Task: estimate the ML-PBEsol+U result for Bi3AuO6 (P-1).
Answer: frequency of the strongest IR mode 367 cm-1

Q: What does ML-r²SCAN give for CaLa4PbS8 (P-1)?
A: The frequency of the strongest IR mode is 162 cm-1.

Q: What does ML-PBEsol+U give for MnNiTi2O6 (P1)?
A: The frequency of the strongest IR mode is 415 cm-1.

Q: What does ML-r²SCAN give for BaFeTeO6 (C2)?
A: The frequency of the strongest IR mode is 470 cm-1.

Q: What does ML-r²SCAN give for tarapacaite (K2CrO4)?
A: The frequency of the strongest IR mode is 907 cm-1.

Task: estimate the ML-r2SCAN+U and HSE06 result for ZnNbS3 (P-1).
Answer: frequency of the strongest IR mode 238 cm-1

Q: What does ML-r²SCAN give for CaSiF6 (R-3m)?
A: The frequency of the strongest IR mode is 698 cm-1.

Task: estimate the ML-r2SCAN+rVV10 and r2SCAN result for YBiSe3 (R3m).
Answer: frequency of the strongest IR mode 136 cm-1

Task: estimate the ML-r²SCAN result for Mg3Si2Sb6O22 (C2).
Answer: frequency of the strongest IR mode 726 cm-1

Q: What does ML-r²SCAN give for Sn2La2O7 (Pc)?
A: The frequency of the strongest IR mode is 312 cm-1.

Q: What does ML-r²SCAN give for BaAlPO (P6_3mc)?
A: The frequency of the strongest IR mode is 593 cm-1.

Task: estimate the ML-r2SCAN+U and HSE06 result for Sc2Al2V2O11 (C2/m).
Answer: frequency of the strongest IR mode 690 cm-1

Task: estimate the ML-r²SCAN result for K2PdF6 (Fm-3m).
Answer: frequency of the strongest IR mode 611 cm-1

Q: What does ML-r²SCAN give for TlSbF4 (P2_1/c)?
A: The frequency of the strongest IR mode is 375 cm-1.

Task: estimate the ML-r2SCAN+rVV10 and r2SCAN result for Ba2SmMgN3 (C2/m).
Answer: frequency of the strongest IR mode 310 cm-1

Q: What does ML-r²SCAN give for K2UTeSO9 (P2_1/c)?
A: The frequency of the strongest IR mode is 990 cm-1.